Estimates from a network trained on simulations for possibly hypothetical materials (not first-principles results).

| Formula | Symmetry | Theory | Remark | Result |
|---|---|---|---|---|
| C3H7NO | P-1, no. 2 | ML-r²SCAN+rVV10 | - | hole mass 6 m_e |
| a-Si–Y–La–O (20.8 at.% Si, 8.6 at.% Y, 6.5 at.% La and 64.2 at.% O) | - | ML-r²SCAN+rVV10 | a learned potential made the glass | Young's modulus 81 GPa |
| a-Mg–Ge–Ga–O (31.2 at.% Mg, 8.5 at.% Ge, 4.9 at.% Ga and 55.5 at.% O) | - | ML-r²SCAN+rVV10 | a learned potential made the glass | Young's modulus 116 GPa |
| Sc3InN(100) on MgS(100) | - | ML-r²SCAN+rVV10 with HSE06 band edges | this method failed a lab check | electron barrier 0.5 eV |
| TlCd2Br3 | P212121 | ML-r²SCAN+rVV10 | - | hole mass 1.2 m_e |
| RhAs–4H-SiC(000-1) interface | - | ML-r²SCAN with HSE06 band edges | this method failed a lab check | electron barrier 1.2 eV |
| Y3Mg2VS8 | R-3m, no. 166 | ML-r²SCAN | - | hole mass 6 m_e |
| a-Ge–Ga–Sn–W–O (9.8 at.% Ge, 8.8 at.% Ga, 7.9 at.% Sn, 6.2 at.% W and 67.3 at.% O) | - | ML-r²SCAN+rVV10 | a learned potential made the glass | density 5.3 g/cm³ |
| Mn2InHgH6F5 | C2/m, no. 12 | ML-r²SCAN+U+rVV10 | - | shear modulus 11 GPa |
| single-layer PtS2/ZrN(100) | - | ML-r²SCAN+rVV10 | - | unrelaxed work of separation 2.1 J/m² |
| Co(SnO4)F | P-1, no. 2 | ML-GW (G0W0 from r²SCAN) | - | predicted band gap 1.3 eV |
| ScHf8Sb | Cmmm | ML-r²SCAN+rVV10 | - | predicted band gap 0.0 eV |
| Sr3YRhO6 | R-3c | ML-HSE | - | predicted band gap 4.1 eV |
| (0001)-oriented Ir3Be2 surface | P-3m1, no. 164 | an ML model of the study of adsorption in HSE06+D4 (starting from r²SCAN's structures) | - | adsorption energy of O by HSE06+D4 0.3 eV |
| Co2PdRu | Cm, no. 8 | ML-r²SCAN | - | plasma frequency 4.7 eV |
| CaLa3Sn3S8 | R-3m | ML-r²SCAN+rVV10 | - | energy of formation -1.6 eV/atom |